# Output of a DFT surrogate for real and hypothetical materials

Calculations on an Al3Re/a-ZrO2 stack with ML-DFT-r2SCAN (remark: a learned potential made the glass) yield an unrelaxed W_sep of 2.19 J/m².

With an ML model of the study of a defect (r²SCAN, against HSE06's band edges), we obtain for interstitial H in Cd3BeTe4 (I-42m) (remark: further charges may be stable) a defect formation energy at mid-gap under the most favorable growth conditions of 1.98 eV.

With ML-r²SCAN and r²SCAN+rVV10, we obtain for rhombohedral Cs3La2Br9 (R-3c) a low-frequency dielectric constant of 7.3.

With ML-DFT-r2SCAN, we obtain for monoclinic MnFe3Sc4 (Pm) a ΔHf of -0.02 eV atom⁻¹.

Calculations on Ag2ZnSiS4 (I-42m) with ML-r²SCANh yield a low-frequency dielectric constant of 8.1.

With ML-DFT-r2SCAN, we obtain for hexagonal Hf3Mn4Ge2 (P-62m) an intrinsic resistivity at 300 K of 99 uOhm cm.

Calculations on non-crystalline Sn0.86Te0.14O2 with ML-r²SCAN+rVV10 (remark: a learned potential made the glass) yield a modulus of elasticity of 112 GPa.

With an ML model of a dielectric-dependent hybrid+SOC, we obtain for the Pb0.5Ca0.5TiO3/LaGaO3 heterojunction on a (001) KTaO3 substrate (remark: this method failed a lab check) a valence band discontinuity ΔEv (positive if higher in Ca0.5Pb0.5TiO3) of 1.29 eV.

Calculations on tetragonal LiBrF4 (101) (I-4) with ML-r²SCAN+rVV10 yield a surface formation energy of 0.22 J/m².

Calculations on the cubic BeS(110)/hexagonal MoTe2(0001) heterojunction with ML-r²SCAN+rVV10 with HSE06 band edges yield a valence band discontinuity ΔEv (positive if higher in BeS) of -1.99 eV.

Calculations on triclinic SrSnGeO5 (P-1) with ML-DFT-r2SCAN (remark: without LO-TO splitting) yield a highest Γ-point phonon frequency of 836 1/cm.

Calculations on the Ti3C2Cl2/1L GaSe junction with ML-r²SCAN+rVV10 yield an unrelaxed work of adhesion of 0.23 J/m².

Calculations on Al4In7GaP12 (I-4m2) (at 300 K) with ML-DFT-r2SCAN yield a phonon thermal conductivity of the isotopically pure crystal of 27.9 W/(m K).

With ML-HSEsol, we obtain for orthorhombic HgAl2P3H3Te (Cmc21) a low-frequency dielectric constant of 8.9.

With ML-GW (G₀W₀@r²SCAN), we obtain for monoclinic OAsS (P21/c) an estimated electronic band gap of 3.47 eV.

Calculations on LiYAl2Sb2Te2 (I4/mmm) with ML-DFT-r2SCAN yield a bulk modulus B0 of 43.3 GPa.

Calculations on Rb3AlCl8 (Cmc21) with ML-r²SCAN+U yield a ΔHf of -1.75 eV atom⁻¹.

Calculations on fluorine incorporated on the sulfur sublattice (FS) in monoclinic Rb4WS5 (P21/m) with ML-r²SCAN with HSE06 band edges (remark: further charges may be stable) yield a (0/+1) level relative to the valence band maximum of 1.28 eV.

Calculations on Au3Ti on amorphous HfO2 with 2 O/nm² between them with ML-DFT-r2SCAN (remark: a learned potential made the glass) yield an unrelaxed W_sep of 2.96 J/m².

Calculations on the a-Ge0.9Sn0.1O2/4H-SiC interface with ML-r²SCAN with hybrid band edges (remark: a learned potential made the glass; this method failed a lab check) yield a conduction band discontinuity ΔEc (positive if higher in Ge0.9Sn0.1O2) of -0.33 eV.

With ML-r²SCAN+rVV10 with HSE06 band edges, we obtain for cubic ScAl3(111)/trigonal Te(10-10) (remark: this method failed a lab check) a Schottky barrier height for electrons of 0.31 eV.

Calculations on rhombohedral Bi2MgSnO6 (R-3m) with ML-DFT-r2SCAN yield a low-frequency dielectric constant of 42.1.

Calculations on non-crystalline Hf0.58Ta0.2Zr0.15Ti0.07O2.1 with ML-r²SCAN+rVV10 (remark: a learned potential made the glass) yield a mass density ρm of 8.25 g/cm3.

Calculations on monoclinic MgAu8Ge2 (001) (C2/m) with ML-DFT-r2SCAN yield a surface formation energy of 0.68 J/m².

With ML-DFT-r2SCAN, we obtain for hexagonal Pd2IrSb3 (11-20) (P6322) an E_ads(H) from r2SCAN of -0.40 eV.

Calculations on a film of cubic Mo3Si(100) on D0a Cu3Al(001), fit 2 with ML-r²SCAN+rVV10 (remark: this method failed a lab check) yield an ideal work of separation (W_sep) of 3.58 J/m².

Calculations on the β-AlGa0.75In0.25O3/β-Al1.25In0.25Ga0.5O3 heterojunction on a (010) β-Al0.25Lu0.25Ga1.5O3 substrate with an ML model of a dielectric-dependent hybrid+SOC (remark: this method failed a lab check) yield a valence band discontinuity ΔEv (positive if higher in β-AlIn0.25Ga0.75O3) of 0.06 eV.

With ML-DFT-r2SCAN, we obtain for Ag6SeF12 (R-3) (remark: without LO-TO splitting) a highest Γ-point phonon frequency of 487 1/cm.

Calculations on Ga(010) on top of MgWO4(010) with ML-r²SCAN+rVV10 with HSE06 band edges yield a Schottky barrier height for electrons of 0.85 eV.

With ML-r²SCAN+rVV10, we obtain for the (10-14) surface of KErTe2 (R-3m) (remark: 4f levels left out) an ionisation energy of 4.78 eV.

With ML-DFT-HSE06, we obtain for trigonal Cs2Pb2Po(CO3)F2 (P3m1) an estimated electronic band gap of 1.78 eV.

With ML-DFT-r2SCAN, we obtain for amorphous Si12Sb7Te81 (remark: a learned potential made the glass) a static relative permittivity of 27.0.